Machine-learning estimates, not calculations

formula & symmetry & case & theory & remark & result \\
\hline
4H-SiC & - & Fe interstitial beside B replacing a Si atom & ML-HSE06 & - & equilibrium binding energy at the conduction band's bottom 0.55 eV \\
ZrO2 & P42/nmc & +2 state of mobile interstitial Ru, tetragonal & ML-r2SCAN & - & diffusion barrier 2.89 eV \\
α-Al2O3 & - & one Y atom in place of a host Al atom and the Mo-on-Al substitution on neighbouring sites & estimated HSE06 & - & complex binding energy for total charge 0 0.19 eV \\
Hf0.5Zr0.5O2 in hafnia's polar orthorhombic form, with Hf and Zr in alternate (001) planes & - & Fe_Hf substitutional defect as a nearest neighbour of the V_Hf defect & ML-predicted HSE06 & shallow levels aren't counted & thermodynamic charge transition level (-1/-2) from the valence band 1.7 eV \\
HfO2 & Pca21 & Fe on Hf's site next to interstitial H & ML-estimated HSE06 & - & binding energy of the pair in charge state -1 0.96 eV \\
α-quartz SiO2 & - & C_O substitutional defect with a single Te atom replacing O as its nearest neighbour & ML-HSE06 & - & binding energy for all-neutral constituents 1.6 eV \\
CaF2 & Fm-3m & Pd migration by the interstitial mechanism, fluorite-type, charge 0 & estimated r2SCAN & - & energy barrier for diffusion (excluding formation) 0.87 eV \\
BN & F-43m & complex of Fe in place of one B atom and a Hf_B substitution & ML-predicted HSE06 & - & complex binding energy for total charge +2 -0.12 eV \\
β-Ga2O3 & - & nearest-neighbor pair of interstitial Cr and Be substituting for Ga & ML-HSE06 & shallow levels aren't counted & +3/+2 transition level relative to the CBM (downward) 3.67 eV \\
bixbyite In2O3 & - & +2 state of Zr(i) & ML-estimated HSE06 & - & migration energy 1.88 eV \\
germanium & - & complex of substitutional N on the Ge sublattice and interstitial Mn & ML-predicted HSE06 & - & stabilization energy of the pair in N_Ge(0) + Mn_i(+1) → N_Ge–Mn_i(+1) 1.73 eV \\
wurtzite GaN & P63mc & S in place of one N atom paired with a Li_i interstitial & ML-estimated HSE06 & - & binding energy when E_F lies at the conduction band's bottom -0.42 eV \\